Estimated by a model fitted to DFT

Task: estimate the surrogate r2SCAN result for Mg in interstitial configuration [0] in SiC (4H).
Answer: migration barrier 2.02 eV

Task: estimate the ML-estimated r2SCAN result for Ti atom at an interstitial site in the +4 charge state in ZnO (P63mc) (wurtzite).
Answer: diffusion barrier 1.42 eV

Task: estimate the ML-estimated r2SCAN result for the -1 state of H atom at an interstitial site in β-Ga2O3.
Answer: migration enthalpy 1.05 eV

Q: What does ML-r2SCAN give for Li_Rh with a neighbouring V_Rh in fcc Rh?
A: The rate-limiting migration barrier is 1.47 eV.

Task: estimate the ML-predicted r2SCAN result for S_Ni with a neighbouring V_Ni in NiSi2 (fluorite-type).
Answer: hopping barrier for long-range diffusion 2.66 eV

Task: estimate the ML-r2SCAN result for C_i in charge state -1 in germanium.
Answer: hopping barrier for long-range diffusion 0.58 eV

Task: estimate the ML-estimated r2SCAN result for In on interstitial sites in the +1 charge state in polar orthorhombic HfO2.
Answer: kinetic barrier to long-range diffusion 1.76 eV

Q: What does ML-r2SCAN give for C migration by the vacancy mechanism in ZrO2 (P21/c) (monoclinic, on Zr's site, paired with a vacancy of Zr, charge -4)?
A: The kinetic barrier to long-range diffusion is 3.55 eV.

Task: estimate the surrogate r2SCAN result for As_int^-1 in In2O3 (Ia-3) (bixbyite).
Answer: migration barrier 1.32 eV

Q: What does ML-r2SCAN give for interstitial cobalt diffusion in Sc2O3 (Ia-3) (bixbyite, charge +3)?
A: The long-range migration barrier is 2.08 eV.

Task: estimate the ML-estimated HSE06 result for vacancy-mediated As_O (V_O partner) carrying total charge -1 in wurtzite BeO.
Answer: migration enthalpy 4.99 eV

Q: What does estimated r2SCAN give for substitutional Zr on the Zn sublattice diffusing with a Zn vacancy carrying total charge -2 in ZnSe (F-43m) (zinc-blende)?
A: The diffusion barrier is 1.66 eV.

Task: estimate the ML-estimated r2SCAN result for Zr atom at an interstitial site carrying total charge +3 in rutile SnO2.
Answer: migration barrier 1.24 eV

Q: What does surrogate HSE06 give for the Zn_Si–V_Si complex in charge state -4 in silicon?
A: The activation energy for migration is 1.76 eV.

Task: estimate the ML-estimated r2SCAN result for Co on interstitial sites with charge 0 in bixbyite Y2O3.
Answer: migration energy 0.79 eV

Task: estimate the ML-predicted HSE06 result for O on the Te site paired with a Te vacancy in the -2 charge state in CdTe (zinc-blende).
Answer: long-range migration barrier 1.88 eV

Q: What does ML-r2SCAN give for interstitially diffusing Ga, q = -1 in MgO (rock-salt)?
A: The migration barrier is 0.92 eV.

Q: What does ML-predicted r2SCAN give for diffusing Te interstitials in charge state +2 in zircon, ZrSiO4?
A: The diffusion barrier is 0.76 eV.

Q: What does surrogate r2SCAN give for the 0 state of Cd on interstitial sites in YOF (rhombohedral)?
A: The kinetic barrier to long-range diffusion is 1.23 eV.

Task: estimate the surrogate r2SCAN result for Be_Ti–V_Ti pair in the -6 charge state in TiO2 (I41/amd) (anatase).
Answer: migration enthalpy 1.89 eV

Q: What does ML-estimated HSE06 give for the interstitial Ti atom carrying total charge 0 in zinc-blende ZnTe?
A: The migration barrier is 0.83 eV.

Task: estimate the estimated r2SCAN result for vacancy-mediated Cl_As (V_As partner) in the +3 charge state in zinc-blende AlAs.
Answer: activation energy for migration 2.41 eV

Q: What does ML-r2SCAN give for W on interstitial sites in charge state +1 in zinc-blende GaP?
A: The activation energy for migration is 1.2 eV.

Q: What does ML-predicted HSE06 give for the +1 state of substitutional S on the C sublattice diffusing with a C vacancy in C (diamond-cubic)?
A: The diffusion barrier is 8.15 eV.

Q: What does ML-r2SCAN give for diffusing Bi interstitials in charge state +5 in Al2O3 (R-3c) (corundum)?
A: The migration barrier is 4.63 eV.

Q: What does estimated r2SCAN give for C(i) [+4] in Si2N2O (Cmc21) (orthorhombic)?
A: The migration barrier is 1.79 eV.

Task: estimate the ML-predicted HSE06 result for N(i) carrying total charge +1 in hafnon, HfSiO4.
Answer: migration barrier 2.11 eV

Task: estimate the ML-predicted r2SCAN result for I on interstitial sites in charge state +1 in quartz-type GeO2.
Answer: activation energy for migration 0.86 eV

Q: What does surrogate r2SCAN give for interstitial As diffusion in Cu2O (Pn-3m) (cuprite, charge +3)?
A: The energy barrier for diffusion (excluding formation) is 0.92 eV.

Task: estimate the ML-predicted r2SCAN result for the +1 state of Sn on interstitial sites in WS2 (P63/mmc) (bulk 2H).
Answer: kinetic barrier to long-range diffusion 1.28 eV

Q: What does estimated r2SCAN give for diffusing Ru interstitials carrying total charge 0 in ZnS (zinc-blende)?
A: The migration barrier is 0.98 eV.

Task: estimate the surrogate r2SCAN result for migration of interstitial Au in YF3 (Pnma) (orthorhombic, charge +1).
Answer: energy barrier for diffusion (excluding formation) 1.15 eV